| Compound | Space group | Case | Functional | Ionization potential [eV] |
|---|---|---|---|---|
| bismuth telluride | R3m | (10-11) face, from the bulk band edges | ML-r2SCAN+rVV10 | 5.1 |
| InCuBi2O6 | Pmc2_1 | (010) face, from the bulk band edges | ML-r2SCAN+U | 5.7 |
| FeZnON | Pca2_1 | (010) face, from the bulk band edges | ML-r²SCAN | 5.4 |
| InAlB2O6 | R32 | (0001) face, from the bulk band edges | ML-r²SCAN | 6.5 |
| ordered InAs0.25P0.75 | I-42m | (102) face, from the bulk band edges | ML-HSE | 5.5 |
| Ba2Si7N16 | P2/m | (101) face, from the bulk band edges | ML-r²SCAN | 4.9 |
| PbB12H12 | P31c | (10-10) surface, from the bulk band edges | ML-HSE | 7.5 |
| SrZnAsF | P4/nmm | (101) surface, from the bulk band edges | ML-r²SCAN | 3.6 |
| KTi2In5S11 | P21/m | (011) surface, from the bulk band edges | ML-HSE | 5.3 |
| double perovskite UZnBa2O6 | - | (311) face, from the bulk band edges | ML-r²SCAN | 4.8 |
| Li3NaRb4O4 | Cm | (010) face, from the bulk band edges | ML-HSE | 2.9 |
| NiSn2O5 | Cmcm | (151) surface, from the bulk band edges | ML-r²SCAN | 6.3 |
| CsH2VO4 | Fdd2 | (111) face, from the bulk band edges | ML-r²SCAN | 6.6 |
| MgSr2BaO4 | Cmm2 | (011) face, from the bulk band edges | ML-r²SCAN | 3.8 |
| (H3O)2TiF6 | C2/c | (010) surface, from the bulk band edges | ML-HSE | 10.6 |
| MnKHTe | Cmcm | (170) face, from the bulk band edges | ML-HSE | 4.8 |
| IrBiAsO6 | P312 | (11-20) face, from the bulk band edges | ML-r²SCAN | 5.6 |
| Si2TeO7 | Pa-3 | (111) face, from the bulk band edges | ML-HSE | 9.6 |
| aluminum niobate | P2/c | (010) face, from the bulk band edges | ML-HSE | 8.2 |
| Ga4Sb3Se4 | P312 | (2-1-12) surface, from the bulk band edges | ML-r2SCAN+rVV10 | 5.1 |
| Ni2Cu2O5 | P-1 | (001) face, from the bulk band edges | ML-HSE | 6.5 |
| Zn9P2Se6 | Imm2 | (110) face, from the bulk band edges | ML-r2SCAN+rVV10 | 5.4 |
| VTeO4F | P21 | (100) surface, from the bulk band edges | ML-r²SCAN | 8.4 |
| VKSrO4 | P2_1/m | (001) face, from the bulk band edges | ML-r²SCAN | 5.3 |
| Ga2AlP3 | Cmc21 | (310) surface, from the bulk band edges | ML-HSE | 5.9 |
| PbSi2O6 | C2/m | (10-1) face, from the bulk band edges | ML-r²SCAN | 8.0 |
| MgSr3As6O18I2 | P3 | (10-12) face, from the bulk band edges | ML-HSE | 7.1 |
| CaClF | P4/nmm | (103) surface, from the bulk band edges | ML-HSE | 8.0 |
| KCs2AsF6 | Fm-3m | (211) face, from the bulk band edges | ML-HSE | 6.2 |
| Sc2Ba3P4 | Pnna | (010) face, from the bulk band edges | ML-HSE | 3.3 |
| Ba6ZrO8 | Fm-3m | (111) surface, from the bulk band edges | ML-HSE | 2.7 |
| Na2SnSe2O8 | R-3m | (0001) face, from the bulk band edges | ML-r2SCAN+rVV10 | 5.4 |